At the ML-r2SCAN+rVV10 level, orthorhombic ordered Mg0.5Zn0.5S in Pmmn shows a bulk modulus of 75 GPa.
At the ML-r2SCAN+rVV10 level, trigonal Fr2AgPS4 in P3m1 (at 300 K) shows an isotopically pure lattice thermal conductivity of 0.45 W/(m K).
According to ML-r2SCAN+D3, amorphous Se60As20Sb20 (remark: a learned potential made the glass) has a predicted gap without tail states of 1.52 eV.
At the ML-r²SCAN level, triclinic Mg4HfN4 (magnesium hafnium nitride) in P1 shows a bulk modulus of 122 GPa.
At the ML-r²SCAN level, rhombohedral Y2Te2Se (01-12) in R-3m shows an ionization energy of 5.47 eV.
According to an ML model of the study of a defect (r2SCAN, against HSE06's band edges), hafnium-site aluminum (Al(Hf)) in orthorhombic Hf3O3N2 in Cmcm (remark: further charges may be stable) has a defect's formation energy in mid-gap, under the growth that favours it of 2.15 eV.
At the ML-HSE06 level, the (21-2) surface of monoclinic Cs2CaV2O7 (cesium calcium vanadium oxide) in P2_1/c (from the bulk band edges) shows an ionization energy of 7.43 eV.
According to ML-r2SCAN+rVV10 with HSE06 band edges, the Fm-3m Ir(111)/Pmc2_1 AlGaN2(100) [wurtzite (11-20)] contact (remark: this method failed a lab check) has an electron barrier of 2.19 eV.
At the ML-r2SCAN+rVV10 level, the (101) surface of orthorhombic SrCu2Te2 (strontium copper telluride) in Pnma shows an ionization energy of 4.06 eV.
At the ML-r2SCAN with hybrid band edges level, 3C-SiC with a BeO overlayer (remark: a learned potential made the glass; this method failed a lab check) shows an electron barrier of 4.11 eV.
According to ML-r2SCAN+rVV10, amorphous (ZrO2)0.974(Y2O3)0.026 (remark: a learned potential made the glass) has a Young's modulus of 140 GPa.
According to ML-r²SCAN, Na2Rb2P2O7 in C2/m has a hole mass of 8.7 m_e.
At the ML-r2SCAN+U and HSE06 level, orthorhombic BaBi2CuO5 (barium bismuth copper oxide) in Immm shows a static dielectric constant of 40.0.
According to ML-r²SCAN, the (100) surface of CsLaF4 in Pnma (from the bulk band edges) has an ionization energy of 7.15 eV.
According to ML-r2SCAN with HSE06 band edges, LaPt2/GaSb(110) (remark: this method failed a lab check) has an electron barrier of 0.31 eV.
At the ML-HSE06 level, Tl2RbIrF6 in P21 shows a predicted band gap of 3.76 eV.
According to ML-r2SCAN+rVV10, NaSc12PaAl3Te23 in P-3m1 has a bulk modulus of 32.5 GPa.
According to ML-r²SCAN, monoclinic HfTaFeCoAs2 in C2/c has a bulk modulus of 192 GPa.
At the ML-r2SCAN+rVV10 with HSE06 band edges level, the P6/mmm HfB2(0001)/Fm-3m MgS(100) contact (remark: this method failed a lab check) shows an electron barrier of 0.24 eV.
According to ML-r2SCAN+rVV10 with HSE06 band edges, Fd-3m PrMg2(111) on P63/mmc BaAgP(10-10) (remark: this method failed a lab check; 4f levels left out) has an electron barrier of 0.46 eV.
At the ML-r²SCAN level, trigonal YSiCN in P3m1 (remark: without LO-TO splitting) shows a highest zone-center phonon of 892 cm⁻¹.
At the ML-HSE06 level, Si on B's site in LiTiBO4 in I-4 (remark: further charges may be stable) shows a transition level above valence band (0/-1) of 5.42 eV.
According to ML-r²SCAN, tetragonal Si5Sc4Pd in P4/mmm has a shear modulus of 55 GPa.
At the ML-r²SCAN level, monoclinic CsNS2O4Cl2 in P2_1/c shows an electron effective mass of 2.35 electron masses.
According to ML-HSE06, mercury-site lanthanum (La(Hg)) in orthorhombic Y2HgO4 (yttrium mercury oxide) in Pnma (remark: further charges may be stable) has a transition level above valence band (+1/0) of 3.03 eV.
At the ML-r²SCAN level, a neutral O vacancy in Ni8Zn7Mo12O48 in P1 (O-rich) shows a formation energy of 3.86 eV.
At the ML-r2SCAN with HSE06 band edges level, a polonium interstitial (Po(i)) in orthorhombic BaPoO3 in Imma (in the growth that favours it most) (remark: further charges may be stable) shows a formation energy with Fermi level in mid gap of 4.43 eV.
At the ML-r2SCAN+rVV10 level, Al2TeSe2 in I41md shows a mean lattice thermal conductivity with one isotope of each element at 300 K by the Boltzmann equation in r2SCAN of 3.9 W/(m K).
According to ML-HSE06+SOC, Si0.375Ge0.625/Si0.25Ge0.75 on Si(001) (remark: this method failed a lab check) has a hole barrier from the first layer into the second of -0.13 eV.
At the ML-HSE06+SOC level, the Ge0.9375Sn0.0625/Al0.4375Ga0.5625As0.4375P0.5625 heterojunction, strained to InP (001) (remark: this method failed a lab check) shows a hole barrier from the first layer into the second of 0.87 eV.
According to ML-r²SCAN, cubic KPbNbMoO6 in P-43m has a bulk modulus of 188 GPa.
According to ML-HSE06, orthorhombic ZrTiMnRu5Rh in Amm2 has a predicted band gap of 0.00 eV.